Within ML-r²SCAN, rhombohedral Ca19Pt8Y (R3m, No. 160) is found to have a universal elastic anisotropy (A_U) of 0.35.

tetragonal Al2Be5CN10P2 (P4/nmm, No. 129) was studied in ML-r²SCAN+D4, where its calculated density equals 3.10 g/cm3.

Within ML-r²SCAN with spin–orbit coupling, monoclinic Br2C5Cl2F4 (P21/c, No. 14) is found to have a r²SCAN energy gap with spin-orbit interaction of 4.36 eV.

Within ML-r²SCAN+rVV10, monoclinic AlSb7Si4Zn (C2/m, No. 12) is found to have a m*_DOS,h of 0.66 m_e.

Within ML-r²SCAN, triclinic BiCa2O6Sc (P-1, No. 2) (at T = 300 K) is found to have a median heat-carrier lifetime of 8.7 ps.

Within ML-r²SCAN+rVV10, the (1 0 0) surface plane of tetragonal Rb2SiTe5 (I4/mcm, No. 140) is found to have a height of occupied surface states above the valence-band maximum (VBM) of 0.148 eV.

orthorhombic Hf3NiS6 (Pnma, No. 62) (at T = 300 K) was studied in ML-r²SCAN+rVV10, where its c-axis lattice thermal conductivity equals 4.1 W/(m·K).

monoclinic CuPdSn6 (C2/m, No. 12) was studied in ML-r²SCAN, where its absorption cross section per unit volume of a small sphere in water from 700 to 1350 nm equals 2.27 μm²/μm³.

Within ML-r²SCAN+rVV10, NaAuTe (Cmcm) is found to have a vibrational free energy at 50 K of 16.5 meV/atom.

triclinic La27RuSc17 (P1, No. 1) was studied in ML-r²SCAN, where its spin polarization ratio at the Fermi energy (absolute value) equals 0.6 %.

trigonal H4Mg3O9Ti2 (P31m, No. 157) was studied in ML-r²SCAN+rVV10 shifted to the HSE06 gap, where its optical absorption coefficient for vertical transitions at a wavelength of 589 nm equals 0.0 per μm.

Within ML-r²SCAN, rhombohedral AgAl3Ti2 (R-3m, No. 166) is found to have an ε_2 at 5 eV excluding the intraband (Drude) term of 11.2.

Zn2PtO4 (Cm) was studied in ML-r²SCAN, where its highest infrared-active longitudinal optical mode frequency equals 688 cm⁻¹.

trigonal Cl6KLiZr (P-31c, No. 163) was studied in ML-r²SCAN+rVV10 shifted to the HSE06 gap, where its ideal PCE at 0.5 μm absorber thickness (direct transitions only) equals 0.0 %.

Within ML-r²SCAN+rVV10 with HSE06 band edges, F on S's site in In2S9 (P-1) (in the growth that favours it most) (remark: further charges may be stable) is found to have a defect formation energy at the valence band maximum (q = 0) of 0.88 eV.

Within ML-r²SCAN, cubic CuSc2Se4 (Fd-3m, No. 227) is found to have a C44 of 22.1 GPa.